Estimates, from a fitted model

compound | ML-estimated E_g [electron volts]
Cs0.06K1.94Re2HgCl2O12 | 3.4
NaYRb2I6 | 3.7
monoclinic V3AsSe5Br2 (Cc) | 0.77
orthorhombic Eu(OH)2·H2O (Pmc2_1) | 3.1
O9SrTeW2 (P21) | 3.8
Sn0.92Ge0.08S | 1.2
Ag6SeSiO8 | 1.7
cubic Cs2SnBr3.4Cl2.6 (Fm-3m) | 3.5
cubic Na3SBr0.6I0.4 (Pm-3m) | 3.3
Al3SbP2 | 1.9
CuBi2SO3 | 1.1
Cu2CoSn0.4Ge0.6S4 | 1.5
Si0.21Ge0.79O2 | 5.6
Ba0.8Ca0.2ZnSO | 3.7
CsTi2O6F7 | 3.0
Ca2Zn(ClO)2 (I4/mmm) | 4.2